Estimated by a model fitted to DFT

crystal; method; remark; result
B13C2 (01-12)/LaZn (110); estimated r2SCAN+rVV10; -; interface separation energy 3.5 J/m²
Pt2Si3 (0001)/Y2BiO2 (101); estimated r2SCAN+rVV10; -; interface separation energy 1.8 J/m²
Fm-3m Co2FeAl(111) on I-42d MgGeAs2(110); estimated r2SCAN+rVV10; this method failed a lab check: work of separation; interface separation energy 2.58 J/m²
PtSb (10-10)/HfC (100); estimated r2SCAN+rVV10; -; interface separation energy 1.11 J/m²
P4/mmm MnAl(001) on Pm-3m TlBr(110); estimated r2SCAN+rVV10; this method failed a lab check: work of separation; interface separation energy 0.87 J/m²
Nb3B4 (001)/RuSi (110); estimated r2SCAN+rVV10; this method failed a lab check: work of separation; interface separation energy 4.52 J/m²
LaSb (100)/Dy (10-11); estimated r2SCAN+rVV10; -; interface separation energy 1.53 J/m²
α-W (100)/Hf3AlN (010); estimated r2SCAN+rVV10; -; interface separation energy 5.18 J/m²
TiN (100)/Hf2S (10-10); estimated r2SCAN+rVV10; -; interface separation energy 0.95 J/m²
Fm-3m Ir(111) on P63/mcm Nb5N6(10-12); estimated r2SCAN+rVV10; -; interface separation energy 2.98 J/m²
Cmcm ZrGe2(021) on P63/mmc MnSb(10-10); estimated r2SCAN+rVV10; -; interface separation energy 1.55 J/m²
Sr4P2O (001)/Ag2ZnSnS4 (001); estimated r2SCAN+rVV10; -; interface separation energy 1.29 J/m²
Cmc21 Sr2Nb2O7(010) on Fm-3m SrF2(110); estimated r2SCAN+rVV10; -; interface separation energy 1.29 J/m²
Mg2GeO4 (111)/Cs2PtC2 (10-10); estimated r2SCAN+rVV10; -; interface separation energy 0.79 J/m²
Pmmn RuB2(001) on I4/mmm NbPd3(112); estimated r2SCAN+rVV10; -; interface separation energy 4.14 J/m²
GeS2 (001)/NaScO2 (10-14); estimated r2SCAN+rVV10; -; interface separation energy 0.36 J/m²
Re(0001) on Mo-ended SrMoO3(001) (cubic perovskite structure); estimated r2SCAN+rVV10; this method has passed no lab check, and failed one on pairs that react; work of interfacial separation per unit area 2.83 J/m²
Ni3Sn4 (001)/Pd20Te7 (01-12); estimated r2SCAN+rVV10; -; interface separation energy 2.29 J/m²
Ca3BiN (110)/BAs (110); estimated r2SCAN+rVV10; -; interface separation energy 0.98 J/m²
Ta5N6 (0001)/TiW (110) [bcc (110)]; estimated r2SCAN+rVV10; -; interface separation energy 2.76 J/m²
La2BiO2 (103)/RuO2 (100); estimated r2SCAN+rVV10; -; interface separation energy 2.05 J/m²
Zr5Al3C (10-10)/KMgH3 (100); estimated r2SCAN+rVV10; this method failed a lab check: work of separation; interface separation energy 0.66 J/m²
TiAl (001)/Y2C (0001); estimated r2SCAN+rVV10; -; interface separation energy 2.79 J/m²
FePt (001)/TiSi2 (010) (Fddd); estimated r2SCAN+rVV10; -; interface separation energy 4.38 J/m²